Every entry in this file is a machine-learned estimate of what the listed functional would return, not a calculated or measured result. Some random noise has been added.

In surrogate r²SCAN, the work of separation after relaxation associated with Pt(001) on scheelite-type SrMoO4(112) with an amount of Al equivalent to 0.38 ML trapped beneath the film (remark: not checked against measurements) is 0.8 J m⁻².
The predicted capture energy (drop in energy on adding one neutral interstitial to the neutral cluster) for a complex of one vacancy and three P on adjoining lattice sites in diamond cubic Si (Fd-3m) after capturing an interstitial B atom, using surrogate HSE, is about 4.98 eV.
For a system consisting of boron at an interstitial site next to a sodium-for-copper substitution in cuprite red copper oxide, the surrogate HSE binding energy (energy released on pairing) for neutral defects is 1.1 eV.
The surrogate HSE data give the binding energy (neutral defects, energy cost of separating the pair) for a Zn_i-V_Mg pair in B1 magnesium monoxide as 11.1 eV.
Surrogate HSE puts the binding energy (positive if they attract) (between neutral defects) for the Hf<sub>i</sub>–Mg<sub>Ce</sub> complex in ceria (cerium(IV) oxide) at 5.3 eV.
Surrogate r2SCAN+rVV10 relaxed film-substrate work of separation for an interface holding 3.2 Mn atoms per square nanometre between Al(111) and B-terminated aluminium diboride-type VB2(0001) (remark: this method has passed no lab check, and failed one on pairs that react): 3.3 J m⁻².
If surrogate HSE is used for substitutional Br on the Ge site neighboring an interstitial Na atom in zinc-blende Si0.5Ge0.5 (F-43m, no. 216, an ordered alloy), the resulting complex binding energy for neutral defects (isolated defects minus complex) is 1.33 eV.
Note on Cd on Si's site next to interstitial F in diamond cubic Si (Fd-3m): pair binding energy (neutral pair from neutral constituents, positive means attraction) with surrogate HSE is 1.5 eV.
Evaluating the binding energy of the complex (energy released on pairing) for neutral defects for the La–vacancy complex (La_Ge–V_Ge) in zinc-blende Si₀.₅Ge₀.₅ (chemically ordered alloy) with surrogate HSE gives about 3.09 eV.
